Machine-learning estimates, not calculations

Task: estimate the ML-HSE06 result for interstitial Ca atoms with charge +2 in bulk 2H-WSe2.
Answer: migration energy 1.42 eV

Task: estimate the ML-estimated r2SCAN result for vacancy-mediated I_O (V_O partner) carrying total charge +1 in ZrO2 (P21/c) (monoclinic).
Answer: migration barrier 2.82 eV